Neural-network predictions for known or invented materials (not simulated directly):

ML-DFT-r2SCAN run on rhombohedral LuCu3S3 (11-20) (#148), from the bulk band edges finished: VBM depth below vacuum = 4.75 eV